However they are worded, all statements below give machine-learned estimates of the named method's results, not calculations or measurements. Some random noise has been added.

The relaxed separation work (lower of the values for leaving the impurity on the film or on the substrate) obtained with ML-predicted r²SCAN for the interface between gold(001) and rhenium diboride (10-10) (rhenium diboride structure) containing Cl impurities at 4.6e14 cm⁻² (remark: not checked against measurements) is about 0.8 J/m2.
Q: What is the ML-predicted r²SCAN interface segregation energy for a substitutional C atom at the interface between lanthanum and germanium(100) (remark: an idealized interface)? A: -2.0 eV.
The ML-predicted r²SCAN data give the relaxed separation energy per unit area for tantalum(110) on N-ended ditantalum nitride (11-21) (ε-Fe2N structure) with 3.9 atoms of O per square nanometre trapped beneath the film (remark: not checked against measurements) as 2.6 J/m2.
At the ML-predicted HSE level, the pairing energy (neutral defects, positive if bound) for a substitutional Br atom complexed with an interstitial Hf atom in α-germanium is about 2.39 eV.
